A fitted model's guesses.

1. KNaNi2Bi2Te2O12 (P-1): ML-DFT-r2SCAN K0 97 GPa
2. NNa2 (10-14) (R-3m, no. 166): ML-r2SCAN+rVV10 work function 2.5 eV
3. IrGe on AlSb(001): ML-DFT-r2SCAN specific interface energy γi 0.4 J m-2
4. Co3Mn6Nb4Si4Te (Pmm2, no. 25): ML-DFT-r2SCAN ωp 1.8 eV
5. Ge0.875Si0.125/Ge heterostructure, (001) orientation, at the in-plane lattice constant of Si0.875Ge0.125: ML-HSE06 + spin-orbit coupling (remark: this method failed a lab check) Ec(Ge) - Ec(Si0.125Ge0.875) 0.1 eV
6. GeNb2O7 (P1), at 300 K: ML-DFT-r2SCAN isotopically pure lattice thermal conductivity 5 W/m-K
7. amorphous Hf69Sc31 oxide: ML-r2SCAN with HSE06's shift (remark: a learned potential made the glass; this method failed a lab check) estimated Tauc gap 5.4 eV
8. YLu0.75Al0.25O3/KNbO3 heterostructure, (001) orientation, at the in-plane lattice constant of SrTiO3: an ML model of a dielectric-dependent hybrid + spin-orbit coupling (remark: this method failed a lab check) Ec(KNbO3) - Ec(YAl0.25Lu0.75O3) -3.8 eV
9. Pd(111) on Nb-ended NbB2(0001) (aluminium diboride structure): ML-r2SCAN+rVV10 (remark: this method failed a lab check) interface separation energy 5.5 J m-2
10. RbCd3O2 (Cmcm), (001) surface: ML-DFT-r2SCAN γ_surf 0.4 J m-2
11. Ni5SiSn3U3 (Pm, no. 6): ML-DFT-r2SCAN mean linear CTE at 300 K 12 ×10⁻⁶ K⁻¹
12. β-AlGaO3/β-Al1.5In0.5O3 on β-Al0.25In0.5Ga1.25O3(010): an ML model of a dielectric-dependent hybrid + spin-orbit coupling (remark: this method failed a lab check) Ec(β-Al1.5In0.5O3) - Ec(β-AlGaO3) -0.1 eV
13. Ca12Mg4RhW2 (P3, no. 143): ML-DFT-r2SCAN ωp 2.0 eV
14. A15 tungsten, dilute-limit Sn incorporation: ML-DFT-r2SCAN E_sol relative to the pure solute element 1.6 eV
15. Br5InMnPb (C2/c, no. 15): ML-r2SCAN+U+rVV10 electron band mass 1.1 m₀
16. Co20Ga3Tb6 (Fm-3m): ML-DFT-r2SCAN (remark: 4f levels left out) estimated E_gap 0.0 eV
17. amorphous As26Ge7Se54Te13: ML-DFT-HSE06 (remark: a learned potential made the glass) estimated E_gap (excl. tail states) 2.0 eV
18. single-layer MoSi2N4 contacted by Pd(110): ML-r2SCAN+rVV10 unrelaxed W_sep 0.7 J m-2
19. PbSnO3/KNbO3 heterostructure, (001) orientation, at the in-plane lattice constant of BaSn0.25Ti0.75O3: an ML model of a dielectric-dependent hybrid + spin-orbit coupling (remark: this method failed a lab check) Ev(PbSnO3) - Ev(KNbO3) 0.3 eV
20. LaYO3 (lanthanum yttrium oxide) (R3c, no. 161): ML-r2SCAN+U (remark: without LO-TO splitting) highest optical phonon frequency at Γ 599 cm⁻¹
21. In0.0625Al0.625Ga0.3125N/Ga0.125Al0.875N heterostructure, (0001) orientation, at the in-plane lattice constant of GaN: ML-HSE06 + spin-orbit coupling (remark: this method failed a lab check) Ec(Al0.875Ga0.125N) - Ec(In0.0625Al0.625Ga0.3125N) 0.6 eV
22. orthorhombic Cu3Al(001)/trigonal SnSe2(0001) interface: ML-r2SCAN+rVV10 with HSE06 band edges (remark: this method failed a lab check) Schottky barrier Φn 0.2 eV
23. MgSe/Ga0.625Al0.375As on In0.6875Ga0.3125P(001): ML-HSE06 + spin-orbit coupling (remark: this method failed a lab check) Ev(MgSe) - Ev(Ga0.625Al0.375As) -1.7 eV
24. Ag2MgSe4Zr (I-4, no. 82), Al substituting for Zr: ML-DFT-HSE06 (remark: further charges may be stable) (0/-) CTL above the VBM 0.2 eV